Properties predicted by machine learning for possibly hypothetical materials (not first-principles results):

ML-r2SCAN+rVV10 run on a-Ti0.74Zr0.26O1.66N0.226 (remark: a learned potential made the glass) finished: ρ = 4.48 g/cm³
ML-r2SCAN+rVV10 run on a-(SnO2)0.75(In2O3)0.212(Ga2O3)0.037 (remark: a learned potential made the glass) finished: ρ = 6.64 g/cm³
ML-r2SCAN+rVV10 run on a-(Al2O3)0.74(Ga2O3)0.26 (remark: a learned potential made the glass) finished: ρ = 3.73 g/cm³
ML-r2SCAN+rVV10 run on amorphous Fe32Ge28Hf26Ti14 oxide (remark: a learned potential made the glass) finished: ρ = 5.93 g/cm³
ML-r2SCAN+rVV10 run on a-(Ta2O5)0.587(ZrO2)0.413 (remark: a learned potential made the glass) finished: ρ = 7.15 g/cm³
ML-r2SCAN+rVV10 run on a-(ZnO)0.549(La2O3)0.099(WO3)0.209(GeO2)0.143 (remark: a learned potential made the glass) finished: ρ = 6.02 g/cm³
ML-r2SCAN+rVV10 run on a-(ZrO2)0.901(Al2O3)0.066(Sc2O3)0.033 (remark: a learned potential made the glass) finished: ρ = 5.21 g/cm³
ML-r2SCAN+rVV10 run on a-Ge6As15Sb26Se53 (remark: a learned potential made the glass) finished: ρ = 4.93 g/cm³
ML-r2SCAN+rVV10 run on a-(SiO2)0.76(Al2O3)0.117(GeO2)0.123 (remark: a learned potential made the glass) finished: ρ = 2.48 g/cm³
ML-r2SCAN+rVV10 run on amorphous Ge25Te48Se27 (remark: a learned potential made the glass) finished: ρ = 4.98 g/cm³
ML-r2SCAN+rVV10 run on a-Zn7Sb53S40 (remark: a learned potential made the glass) finished: ρ = 4.82 g/cm³
ML-r2SCAN+rVV10 run on a-Si9Sb16Se75 (remark: a learned potential made the glass) finished: ρ = 4.42 g/cm³
ML-r2SCAN+rVV10 run on a-(HfO2)0.5(TiO2)0.389(La2O3)0.111 (remark: a learned potential made the glass) finished: ρ = 6.95 g/cm³
ML-r2SCAN+rVV10 run on a-Si0.6Sc0.4O0.445N0.903 (remark: a learned potential made the glass) finished: ρ = 3.26 g/cm³
ML-DFT-r2SCAN run on amorphous Ta80B11Mo9 (remark: a learned potential made the glass) finished: ρ = 15.20 g/cm³
ML-r2SCAN+rVV10 run on a-Al16Co4Sb15Te65 (remark: a learned potential made the glass) finished: ρ = 5.36 g/cm³